Values estimated by a neural network for real and hypothetical materials.

When WNi6Sb [Pmm2] is calculated with ML-DFT (r2SCAN), the N(E<sub>F</sub>) is 0.666 per eV per atom.

When tetragonal ScCa<sub>2</sub>Zn<sub>2</sub> [P4/mbm] is calculated with ML-DFT (r2SCAN), the N(E<sub>F</sub>) is 0.74 per eV per atom.

When hexagonal Cu<sub>2</sub>Ag<sub>9</sub>Sn<sub>6</sub>RhAu [P-6m2] is calculated with ML-DFT (r2SCAN), the N(E<sub>F</sub>) is 0.327 per eV per atom.

When V2Ni9Pd [P4/mmm] is calculated with ML-DFT (r2SCAN), the N(E<sub>F</sub>) is 0.495 per eV per atom.

When rhombohedral Sr<sub>2</sub>Ca<sub>2</sub>Al<sub>6</sub>GaO<sub>18</sub> [R-3m] is calculated with ML-DFT (r2SCAN), the N(E<sub>F</sub>) is 0.278 per eV per atom.

We ran ML-DFT (r2SCAN) on monoclinic TaRh<sub>2</sub> [C2/m] and found that its N(E<sub>F</sub>) is 0.523 per eV per atom.

We ran ML-DFT (r2SCAN) on hexagonal Hf<sub>2</sub>TiBeAl<sub>2</sub>B<sub>5</sub> [P6<sub>3</sub>/mmc] and found that its N(E<sub>F</sub>) is 0.214 per eV per atom.

When rhombohedral Sc<sub>3</sub>AsRhO<sub>5</sub> [R3m] is calculated with ML-DFT (r2SCAN), the N(E<sub>F</sub>) is 0.116 per eV per atom.

We ran ML-DFT (r2SCAN) on tetragonal Ni<sub>2</sub>Sn [P4/nmm] and found that its N(E<sub>F</sub>) is 0.498 per eV per atom.

We ran ML-DFT (r2SCAN) on tetragonal CaMg<sub>4</sub>Ge<sub>3</sub> [P4/mmm] and found that its N(E<sub>F</sub>) is 0.144 per eV per atom.

When monoclinic Ca<sub>8</sub>Cr<sub>2</sub>Sn [C2] is calculated with ML-DFT (r2SCAN), the N(E<sub>F</sub>) is 0.513 per eV per atom.

When La2Si11Ru2Rh3 [P-3] is calculated with ML-DFT (r2SCAN), the N(E<sub>F</sub>) is 0.257 per eV per atom.